Calculated results with some random noise added

approximate HSE06 run on α-Al2O3, substitutional Hf on the Al site and an empty Al lattice site on neighbouring sites finished: +2/+1 ionization level above the VBM = 0.54 eV